Ca2Sr2Pd15 (No. 166), Pd vacancy (V_Pd) diffusion, path: the easiest
functional: ML-r²SCAN on a learned potential's paths
migration energy: 1.22 eV